Machine-learning estimates for materials that may not exist:

We ran ML-r2SCAN+rVV10 on a-SiTaAlOxNy (Si:Ta:Al = 70:20:10, O:N = 77:23) (remark: a learned potential made the glass) and found that its gravimetric density is 3.8 g cm⁻³.
We ran ML-r2SCAN with HSE06 band edges on the point defect Al_Si in Be2Si2AsN3 (space group C2, monoclinic) (remark: further charges may be stable) and found that its (0/-) level relative to the valence band maximum is 0.4 eV.
We ran ML-DFT (r2SCAN) on Zn3Rh/a-ZrO2, interfacial oxygen 4.5 nm⁻² (remark: a learned potential made the glass) and found that its work per unit area to separate the interface without relaxation is 3.1 J m-2.
When SrIr4Ga2Ge4 (space group I-42m, tetragonal) is calculated with ML-DFT (r2SCAN), the effective mass (holes) is 0.32 m₀.